Estimated by a model fitted to DFT

## α-quartz SiO2, Zn_Si–As_Si pair
ML-HSE06 results
E_bind (As_Si (q = -1) + Zn_Si (q = -2) ⇌ (As_Si–Zn_Si) (q = -3), positive = bound): -1.37 eV